Estimates from a network trained on simulations for materials that may not exist (not simulated directly)

## Li7V7Bi2Se15S3 [I222]
ML-r²SCAN+rVV10, without spin-orbit coupling results
mean electron mass: 3.6 electron masses

## tetragonal In3AgAs2S2 [P-4m2]
ML-r²SCAN+rVV10 results
mean electron mass: 0.062 electron masses